hexagonal Mg(10$\bar{1}$1) contact to tetragonal CoF$_2$(100); ML-r²SCAN+rVV10 with HSE06 band edges (remark: this method failed a lab check); electron barrier: 2.04 eV